Values estimated by a neural network for real and hypothetical materials (not calculations).

Calculations on Na₄SnHg₂PbS₈ (P3) (temperature: 300) with ML-r2SCAN+rVV10 yield an average lattice thermal conductivity κL at 300 K without isotope scattering (Boltzmann transport equation, r2SCAN) of 0.6 W/mK.

With ML-r2SCAN, we obtain for Nb₁₁Fe₈Al₅ (C2/m) a formation energy per atom of -0.2 eV/atom.

With ML-HSE06 with spin–orbit coupling, we obtain for the GaSb₀.₃₁₂₅P₀.₆₈₇₅/AlAs heterojunction grown on InP(001) (remark: this method failed a lab check) a valence band discontinuity ΔEv (positive if higher in the first layer) of 0.7 eV.

Calculations on amorphous tungsten-silicon-hydrogen (48 at.% W, 39 at.% Si and 13 at.% H, density 2.037 g/cm³) with ML-r2SCAN (remark: a learned potential made the glass) yield a static dielectric constant ε0 of 17.

Calculations on TiPd₄Ni (C2/m) with ML-r2SCAN yield a bare plasma frequency ωpl of 3.9 eV.

With ML-r2SCAN+rVV10, we obtain for a film of rock-salt TbAs(100) on SiO₂(001) (I4̄2d) (remark: this method failed a lab check) a work of separation (WoS) of 1.6 J/m2.

Calculations on TeIr₄Se₈ (C2/m) with ML-r2SCAN yield a bulk modulus of 115 GPa.

Calculations on Ni(111)/LiTaO₃(101̄0) with ML-r2SCAN+rVV10 with HSE06 band edges yield a ΦBn of 1.6 eV.

With ML-r2SCAN, we obtain for Na₃SbS₃ (P2₁3) (at a temperature of 300 K) an isotope-pure lattice thermal conductivity (LTC) of 0.6 W/mK.

With ML-r2SCAN, we obtain for a neutral Sr vacancy in Sr4BaTe5 (I4/m) (Sr-rich) a defect formation energy of 6.4 eV.

With ML-r2SCAN with HSE06's shift, we obtain for amorphous Ti₁₉.₇La₁₀.₆Bi₃.₇Pb₂.₆O₆₃.₄ (remark: a learned potential made the glass; this method failed a lab check) a predicted optical band gap (Tauc) of 3.9 eV.

Calculations on the (001) Ti₄Si₃Sb₅ surface (P4̄2m) with ML-r2SCAN yield a workfunction of 4.8 eV.

With ML-r2SCAN, we obtain for HfPd on top of HfSiO₄ (remark: a learned potential made the glass; this method failed a lab check) a WF_eff of 4.0 eV.

Calculations on the neutral Os vacancy (V_Os) in ScOsNi₂ (P2₁/m) (Os-rich regime) with ML-r2SCAN yield a defect formation energy of 1.3 eV.

Calculations on Sc2SbCl2 (P-3m1) with ML-r2SCAN yield a G-modulus of 12 GPa.

Calculations on Ta6CTe2 (P-6) with ML-PBEsol yield a G-modulus of 70 GPa.